Estimates, from a fitted model

Columns: ML-estimated polycrystalline bulk modulus [gigapascals]; ML-estimated modulus of rigidity [GPa]; ML-estimated highest optical phonon frequency [cm-1]; ML-estimated formation energy [eV/atom]
Gd0.2La0.8Fe3B4O12 170 54 1307 -2.5
CdSrO2 110 54 409 -2.2
TlTi2C 140 90 636 -0.65
MnBaN2 90 43 789 -0.72
Ti2CaO5 130 69 855 -3.4
Rh3La4Ce 58 15 171 -0.65
MoTiC2 300 210 708 -0.62
GaTbO3 (Pnma, #62) 190 90 678 -3.1
MnCrV 150 90 323 -0.19
CeC4Sb12 53 28 589 0.11
K0.99Rb0.01H 14 10 572 -0.30
Pnma Cd0.38Mg0.001CO3.619 21 9 1695 -0.64
Ni0.536Co0.134S2 60 38 490 -0.35
CaDy2Ge2Pd6Pt 120 44 257 -0.9
Te2Pd0.89Au0.11 62 26 185 -0.28
Sr2H2Se2O9 52 24 1723 -1.8
CaReH9 29 21 2088 -0.20
I41/amd H2Se 9 4.9 3001 -0.06
Fe0.85Mg1.15SiO4 140 69 973 -2.8
NiAgMg2F7 90 38 594 -2.9
RhFeMn 140 70 259 -0.22
Pbca N3Ru7 300 110 626 0.11
Mn1.4Co0.6Ge 110 64 291 -0.21
Er12Fe2.01In2.99 60 32 192 -0.33